# ML estimates for real and hypothetical materials (not first-principles results)

CoPt(101) [P4/mmm] covered by RuO<sub>2</sub>(101) [P4<sub>2</sub>/mnm] was studied in ML-r2SCAN+rVV10, where its contact potential difference V<sub>CPD</sub> equals 0.20 eV.